Y₆U₂OSe₃ (C2/m, no. 12), (112̄) surface by ML-DFT (r2SCAN) => vacuum work function 3.0 eV
CaCu₂Pt₁₀ intermetallic (Fmmm, no. 69) by ML-DFT (r2SCAN) => unscreened plasma frequency 4.1 eV
MgSn₂B₂₈ (magnesium tin boride) (Cc, no. 9) by ML-DFT (r2SCAN) => effective mass of holes 1.0 m_0
SrMnCl₃·2H₂O (P1̄, no. 2), (101) surface, from the bulk band edges by ML-r2SCAN+U => E_vac − E_VBM 6.5 eV
Ba₂MnMoO₆ (barium manganese molybdenum oxide) (P2₁/c, no. 14) by ML-r2SCAN+U => bulk modulus K 123 GPa
gallium nitride (F4̄3m, no. 216), nitrogen antisite on the gallium site by ML-r2SCAN with HSE06 band edges (remark: further charges may be stable) => trap level E_t − E_v (0/-) 2.3 eV
amorphous Ti58La42 oxide by ML-r2SCAN+rVV10 (remark: a learned potential made the glass) => material density 5.1 g/cm^3
Mo₃Te₃Br (R3̄, no. 148), (21̄1̄3) surface by ML-DFT (r2SCAN) => vacuum work function 5.1 eV
Fd-3m MgSc2S4(110) on I41/amd ScPO4(100) by ML-r2SCAN+rVV10 (remark: this method failed a lab check) => work of separation per unit area 0.8 J m⁻²
amorphous Al41Ta33Si26 oxide by ML-hybrid DFT (HSE06) (remark: a learned potential made the glass) => estimated bandgap with tail states 4.9 eV
ZnCd8HgTe10 (P-1), (013) surface by ML-DFT (r2SCAN) => E_vac − E_VBM 5.5 eV
TlGeF₇ (P2₁/c, no. 14) by ML-hybrid DFT (HSE06) => estimated band gap 4.2 eV
cubic Au (111)/orthorhombic Y₃TaO₇ (110) contact, fit 2 by ML-r2SCAN+rVV10 with HSE06 band edges (remark: this method failed a lab check) => n-type Schottky barrier 2.2 eV
cubic LiBr (100)/orthorhombic PdF₄ (010) heterojunction by ML-r2SCAN+rVV10 with HSE06 band edges => valence-band offset (film minus the substrate) 1.6 eV
interface of In₀.₅₆₂₅Al₀.₀₆₂₅Ga₀.₃₇₅As with In₀.₅Ga₀.₅As₀.₅Sb₀.₅, strained to In₀.₅Al₀.₅As₀.₀₆₂₅P₀.₉₃₇₅ (001) by ML-HSE06 + SOC (remark: this method failed a lab check) => conduction-band offset (second layer minus the first layer) 0.3 eV
Zn7P10 (Fdd2), C on P's site by ML-DD-RSH-CAM (remark: further charges may be stable) => trap level E_t − E_v (0/-) 0.3 eV
ZnInTaO₅ (zinc indium tantalum oxide) (Pnnm, no. 58) by ML-DFT (r2SCAN) => effective mass of holes 2.7 m_0
rhombohedral Al₆Ge₅ (101̄1)/monoclinic Mg₃P₂O₈ (011) heterojunction by ML-r2SCAN+rVV10 with HSE06 band edges => valence-band offset (film minus the substrate) 4.8 eV
hexagonal ZrTe (112̄0)/rhombohedral Al₂O₃ (0001) contact by ML-r2SCAN+rVV10 with HSE06 band edges (remark: this method failed a lab check) => n-type Schottky barrier 4.0 eV
Ac4Sc2TeSe2S3 (Cmmm) by ML-hybrid DFT (HSE06) => estimated band gap 0.0 eV
Cs3Sn2AsSe11 (Cc) by ML-r2SCAN+rVV10 => effective mass of holes 5 m_0
C₂H₁₂BI₃N₂ (P2₁/c, no. 14), (101̄) surface by ML-DFT (r2SCAN) => specific surface energy 0.1 J m⁻²
K₂Rb₇Cu₇S₈ (potassium rubidium copper sulfide) (Cc, no. 9) by ML-G0W0 with spin-orbit coupling => estimated band gap 3.3 eV
Ba3N2Br (C2/m) by ML-DFT (r2SCAN) => bulk resistivity at room temperature 143 uOhm cm